Estimated by a model fitted to DFT

With estimated r2SCAN+rVV10, we obtain for Fm-3m Au(111) on P21/m Zn3Mo2O9(001) (remark: this method failed a lab check: work of separation) a work of separation of 0.75 J/m². Calculations on a hexagonal Cr$_2$AlC(10$\bar{1}$0)/tetragonal PdHg(110) junction with estimated r2SCAN+rVV10 yield a work of separation of 1.66 J/m². Calculations on a cubic DyH$_2$(111)/fcc Co(111) junction with estimated r2SCAN+rVV10 yield a work of separation of 2.48 J/m². With estimated r2SCAN+rVV10, we obtain for a hexagonal Cr$_2$AlC(10$\bar{1}$0)/hexagonal ZnS(10$\bar{1}$0) junction (remark: this method failed a lab check: work of separation) a work of separation of 1.09 J/m². Calculations on R-3 Y6WO12(10-11) on Pnnm CaCl2(010) with estimated r2SCAN+rVV10 yield a work of separation of 1.05 J/m². Calculations on a C15 YRh$_2$(111)/CsCl-type YbIn(110) junction with estimated r2SCAN+rVV10 yield a work of separation of 2.7 J/m². With estimated r2SCAN+rVV10, we obtain for a tetragonal CuInSe$_2$(101)/orthorhombic SrGa$_2$Te$_4$(110) junction a work of separation of 0.5 J/m². Calculations on the BaSO$_4$(100)/Ba(110) interface with estimated r2SCAN+rVV10 (remark: this method failed a lab check: a work of adhesion's change between two substrates) yield a work of separation of 0.9 J/m². With estimated r2SCAN+rVV10, we obtain for a tetragonal SnO$_2$(100)/rocksaline MgMoN$_2$(10$\bar{1}$0) junction a work of separation of 1.57 J/m². Calculations on Fm-3m SrSe(100) on F-43m AlP(100) with estimated r2SCAN+rVV10 yield a work of separation of 0.79 J/m². With estimated r2SCAN+rVV10, we obtain for a fcc Pb(111)/hexagonal Hf$_3$Al$_3$C$_5$(0001) junction a work of separation of 1.81 J/m². Calculations on I4/mcm CuAl2(101) on P4/mmm PdHg(111) with estimated r2SCAN+rVV10 yield a work of separation of 3.02 J/m².